Estimates, from a fitted model

For each compound: ML-estimated Debye temperature [kelvins]; ML-estimated volume per atom [Å³]; ML-estimated enthalpy of formation [eV/atom]
bismuth oxide Bi<sub>8</sub>O<sub>3</sub>: 150 25.1 -0.45
ErGe6P6: 370 20.1 -0.29
palladium bromide PdBr<sub>4</sub>: 130 28.5 -0.26
SnV<sub>2</sub>SO<sub>7</sub>: 300 14.84 -1.98
C2/m Bi<sub>2</sub>Rh<sub>3.5</sub>S<sub>0.8</sub>Se<sub>1.2</sub>: 190 19.22 -0.36
lithium sodium cobalt oxide Li<sub>0.15</sub>Na<sub>0.45</sub>CoO<sub>2</sub>: 410 10.22 -1.48
Na2Ti2Sb2S: 210 22.9 -0.89
Ni2MgAl: 420 12.85 -0.42